Estimated by a model fitted to DFT

| Compound | Space group | System | Method | Remark | Result |
|---|---|---|---|---|---|
| diamond cubic Si | Fd-3m | complex of a Mn_i interstitial and interstitial nitrogen | ML-predicted HSE06 | shallow levels aren't counted | +1/0 level relative to the VBM 0.6 eV |
| cubic Y2O3 | Ia-3 | B_Y-F_O pair | ML-HSE06 | - | binding energy of the neutral pair 1.05 eV |
| baddeleyite-type HfO2 | - | Br on the O sublattice in the first coordination shell of the Mo-on-Hf substitution | surrogate HSE06 | shallow levels aren't counted | ε(+5/+3) − E_V 0.28 eV |
| AlAs | - | -1 state of the Nb interstitial, zinc-blende | ML-estimated r2SCAN | - | migration barrier 1.57 eV |
| hexagonal BN | - | nearest-neighbor pair of Zr in place of one B atom and Si at a B site | ML-HSE06 | - | stabilization energy of the pair in Si_B(-1) + Zr_B(-1) → Si_B–Zr_B(-2) 0.81 eV |
| monoclinic ZrO2 | - | Sn occupying one Zr site and the P_Zr substitutional defect side by side | ML-HSE06 | - | binding energy of the complex formed via P_Zr(-3) + Sn_Zr(-2) → P_Zr–Sn_Zr(-5) -0.37 eV |
| CuAu-I ordered InGaAs2 | P-4m2 | complex of a S atom occupying an As site and Zr replacing a Ga atom, an ordered alloy | estimated HSE06 | - | binding energy for S_As(+1) + Zr_Ga(+1) → S_As–Zr_Ga(+2) -0.28 eV |
| rhombohedral LaAlO3 | - | Nb occupying one La site next to one B atom in place of a host Al atom | ML-predicted HSE06 | shallow levels aren't counted | thermodynamic +3/+2 level above the valence band 0.27 eV |
| quartz-type GeO2 | - | Y replacing a Ge atom next to interstitial C | ML-predicted HSE06 | - | reaction energy gain for Y_Ge(-1) + C_i(0) → Y_Ge–C_i(-1) 1.01 eV |
| alpha-quartz SiO2 | - | As_Si-O_Si pair | surrogate HSE06 | - | binding energy of the complex formed via As_Si(0) + O_Si(0) → As_Si–O_Si(0) 1.53 eV |
| 2H-AlN | - | Sr_Al-V_Al pair | surrogate HSE06 | - | charge-conserving binding energy for Sr_Al(0) + v_Al(0) → Sr_Al–v_Al(0) 2.05 eV |
| α-Al2O3 | - | Be_Al-Zn_Al complex | ML-predicted HSE06 | - | binding energy (positive if they attract) (Be_Al(0) + Zn_Al(-1) → Be_Al–Zn_Al(-1)) 0.27 eV |
| cubic C | Fd-3m | complex formed by a sulfur substitutional and a vanadium interstitial | ML-estimated HSE06 | - | pairing energy for (S_C–vanadium_i) (q = 0) from S_C (q = 0) + vanadium_i (q = 0) (positive = bound) 3.15 eV |
| anatase TiO2 | - | Ca substituting for Ti immediately neighbouring substitutional Al on the Ti site | estimated HSE06 | - | binding energy with pair and constituents neutral 0.77 eV |
| 4H-SiC | - | B occupying one C site with the Cl-on-Si substitution as its nearest neighbour | estimated HSE06 | - | association energy for B_C(-1) + Cl_Si(+2) → B_C–Cl_Si(+1) 2.44 eV |
| cuprite Cu2O | - | Ga_Cu-Mn_Cu complex | surrogate HSE06 | - | fixed-charge binding energy (q = +2) -0.18 eV |
| TiSi2 | Fddd | substitutional Zr on the Si sublattice diffusing with a Si vacancy, C54 | ML-r2SCAN | - | long-range migration barrier 1.56 eV |
| Ga2O3 | C2/m | interstitial Re [+4], β-phase | ML-predicted r2SCAN | - | migration energy 1.6 eV |
| fluorite-type CoSi2 | - | Co-site S with an adjacent Co vacancy | estimated r2SCAN | - | energy barrier for diffusion (excluding formation) 3.16 eV |
| Hf0.5Zr0.5O2 in hafnia's polar orthorhombic form, with Hf and Zr in alternate (001) planes | - | vacancy left by a missing Hf atom immediately neighbouring a single La atom replacing Zr | ML-HSE06 | shallow levels aren't counted | (-3/-5) level measured from the valence band maximum 2.27 eV |
| bulk 2H-WSe2 | - | H atom at an interstitial site beside Li on the W site | ML-HSE06 | - | binding energy (positive if they attract) (Li_W(-1) + H_i(+1) → Li_W–H_i(0)) 1.2 eV |
| B1 MgO | - | Cd on Mg's site next to Sc on Mg's site | surrogate HSE06 | - | association energy for Cd_Mg(+1) + Sc_Mg(+1) → Cd_Mg–Sc_Mg(+2) -0.34 eV |
| zincite (ZnO) | - | nearest-neighbour configuration of C substituting for O and one Cu atom in an interstitial position | surrogate HSE06 | - | binding energy (positive if they attract) (C_O(-1) + Cu_i(+1) → C_O–Cu_i(0)) 1.24 eV |
| zinc-blende GaAs | - | selenium on the arsenic site paired with tantalum on the gallium site | estimated HSE06 | shallow levels aren't counted | (+2/+1) level measured from the valence band maximum 0.37 eV |
| crystalline InGaZnO4, with Ga and Zn ordered in rows | - | first-neighbour pair formed by a single O interstitial and substitutional Sr on the In site | ML-estimated HSE06 | - | binding energy with pair and constituents neutral 1.22 eV |
| TaN | - | Sn on N moving with a neighbouring V_N, WC-type | ML-estimated r2SCAN | - | migration energy 5.51 eV |
| zinc-blende InP | - | P substituting for In adjacent to Ga at a site normally held by In | ML-estimated HSE06 | - | energy released by the reaction Ga_In(0) + P_In(0) → Ga_In–P_In(0) 0.09 eV |
| zinc-blende CdTe | F-43m | Cl substituting for Te and one Li atom in an interstitial position on neighbouring sites | ML-predicted HSE06 | shallow levels aren't counted | transition level above valence band (+2/0) 1.38 eV |
| tetragonal SrTiO3 | - | interstitial Si with charge 0 | surrogate r2SCAN | - | hopping barrier for long-range diffusion 1.26 eV |
| hafnon (HfSiO4) | - | As_O substitution next to a Hf interstitial | ML-predicted HSE06 | - | binding energy associated with As_O(+2) + Hf_i(+4) → As_O–Hf_i(+6) -1.29 eV |
| hexagonal La2O3 | - | substitutional Ge on the La sublattice next to Zn replacing a La atom | surrogate HSE06 | - | binding energy of the pair in charge state +1 0.49 eV |
| wurtzite GaN | - | F substituting for N next to K substituting for Ga | surrogate HSE06 | shallow levels aren't counted | location of ε(+2/+1) above the valence band edge 0.23 eV |